Machine-learning estimates, not calculations

Within ML-HSE06, the W-H pair (W_Hf–H_i) in HfO2 in Pca2_1, No. 29 is found to have a binding energy (positive if they attract) (W_Hf(+1) + H_i(+1) → W_Hf–H_i(+2)) of 0.01 eV.
Within estimated HSE06, the Al-Mo pair (Al_Sc–Mo_Sc) in cubic Sc2O3 (remark: shallow levels aren't counted) is found to have a transition level above valence band (+1/0) of 4.3 eV.